Machine-learning estimates, not calculations

baddeleyite-type HfO2, Na atom at an interstitial site beside substitutional Nb on the Hf sublattice / ML-estimated HSE06 (remark: shallow levels aren't counted) / ε(+1/0) above the valence band maximum 4.17 eV
4H-SiC, B occupying one Si site directly beside the Mg_Si substitutional defect / surrogate HSE06 (remark: shallow levels aren't counted) / ε(-2/-3) − E_V 1.99 eV
ZrO2 in P21/c, Zn_i in charge state +2, monoclinic / surrogate HSE06 / migration energy 2.18 eV